Surrogate-model predictions

[ML-r²SCAN+rVV10] ScB2 (0001) [P6/mmm]/Ba4Sb2O (001) [I4/mmm] junction (remark: this method failed a lab check: work of separation): work of separation = 1.4 J/m²
[ML-r²SCAN+rVV10] RbHoS2 (0001) [R-3m]/BaS3 (101) [P-421m] junction: work of separation = 0.55 J/m²
[ML-r²SCAN+rVV10] Sc (0001)/ε-TaN-structured TaN (10−11) interface (remark: this method has passed no lab check, and failed one on pairs that react): work of separation = 4.05 J/m²
[ML-r²SCAN+rVV10] Nb3Sn (110) [Pm-3n]/NiSi3P4 (102) [I-42m] junction (remark: this method failed a lab check: work of separation): work of separation = 4.62 J/m²
[ML-r²SCAN+rVV10] WP2 (021) [Cmc21]/Hf (0001) [P63/mmc] junction: work of separation = 4.32 J/m²
[ML-r²SCAN+rVV10] SmRh (111) [Pm-3m]/PdCoO2 (01-12) [R-3m] junction: work of separation = 3.12 J/m²
[ML-r²SCAN+rVV10] YZn (100) [Pm-3m]/FeNi3 (110) [Pm-3m] junction: work of separation = 3.87 J/m²
[ML-r²SCAN+rVV10] Ta4N5 (100) [I4/m]/NbC (100) [Fm-3m] junction: work of separation = 2.33 J/m²
[ML-r²SCAN+rVV10] VN (100) [Fm-3m]/Co2MnSn (100) [Fm-3m] junction: work of separation = 4.49 J/m²
[ML-r²SCAN+rVV10] PaAs (100) [Fm-3m]/Sb2Se3 (100) [Pnma] junction (remark: this method failed a lab check: work of separation): work of separation = 0.83 J/m²
[ML-r²SCAN+rVV10] Ir3Ge7 (100) [Im-3m]/NdSF (001) [P4/nmm] junction (remark: this method failed a lab check: work of separation): work of separation = 0.97 J/m²
[ML-r²SCAN+rVV10] Sc (0001)/corundum-structured Al2O3 (01−12) interface (remark: this method failed a lab check: a work of adhesion's change between two substrates): work of separation = 1.98 J/m²
[ML-r²SCAN+rVV10] Cs2PtCl6 (100) [Fm-3m]/CdSe (11-20) [P63mc] junction: work of separation = 0.18 J/m²
[ML-r²SCAN+rVV10] Ag (001)/α-silicon nitride-structured Si3N4 (0001) interface (remark: this method failed its lab check): work of separation = 0.96 J/m²
[ML-r²SCAN+rVV10] P4/mmm NbRu(101) on P63/mmc Be(0001): work of separation = 4.24 J/m²
[ML-r²SCAN+rVV10] MgB2 (10-10) [P6/mmm]/ZrO2 (100) [P42/nmc] junction (remark: this method failed a lab check: work of separation): work of separation = 2.44 J/m²
[ML-r²SCAN+rVV10] TaAs (103) [I41md]/GaBO3 (10-11) [R-3c] junction (remark: this method failed a lab check: work of separation): work of separation = 0.73 J/m²
[ML-r²SCAN+rVV10] F-43m ScAuSn(110) on F-43m BP(110): work of separation = 1.9 J/m²
[ML-r²SCAN+rVV10] ZrGe (010) [Pnma]/HoTe (100) [Fm-3m] junction: work of separation = 1.54 J/m²
[ML-r²SCAN+rVV10] YCu5 (10-10) [P6/mmm]/GdNbO4 (110) [C2/c] junction (remark: this method failed a lab check: work of separation): work of separation = 1.48 J/m²
[ML-r²SCAN+rVV10] Ca (110) [Fm-3m]/Zr3GeO8 (101) [I-42m] junction (remark: this method failed a lab check: work of separation): work of separation = 2.19 J/m²
[ML-r²SCAN+rVV10] LaNi2 (111) [Fd-3m]/Ni (100) [Fm-3m] junction: work of separation = 3.3 J/m²
[ML-r²SCAN+rVV10] P213 OsSi(100) on Cmce Ta3I7(001): work of separation = 0.93 J/m²
[ML-r²SCAN+rVV10] ZrGe2 (021) [Cmcm]/Bi2O2Te (103) [I4/mmm] junction (remark: this method failed a lab check: work of separation): work of separation = 1.29 J/m²